compound, symmetry, system, functional, remark, result
Cr6ReO12, R-3, "(21-34) surface, from the bulk band edges", ML-HSE06 hybrid DFT, -, valence band maximum below the vacuum level 5.94 eV
Hg2MoO4(TeO3), P2_1, molybdenum on the tellurium site, ML-DD-RSH-CAM, further charges may be stable, (-/0) charge transition level above the VBM 3.86 eV